Estimates, from a fitted model

For each compound: ML-estimated formation enthalpy [eV atom⁻¹]; ML-estimated thermal conductivity κ [W/mK]; ML-estimated mean atomic volume [Å³]
SrH2Cl2O: -2.0 1.27 16.43
Al2Te3In: -0.50 1.35 30.1
Ag3S2: -0.11 0.460 19.53
Nd13Ho3O24: -3.8 3.00 16.13
Pd51V14: -0.16 25.5 14.35
PrPt0.2Mg0.8: -0.41 7.5 28.3
BaAs3 (C2/m): -0.70 1.14 27.7
InFeS3: -0.64 2.29 20.7
indium(III) chloride: -1.4 1.69 26.5
HoAsSe4: -0.9 1.33 25.7
Ce2NiN3: -1.4 7.4 13.25
CuRh3: 0.01 89 13.33
CuPd6: -0.05 74 14.43
tetragonal CsReS4 (I4_1/a): -0.71 1.42 30.0
Ge0.96N0.04: 0.01 7.7 21.9
dibromine pentoxide: 0.03 2.19 15.94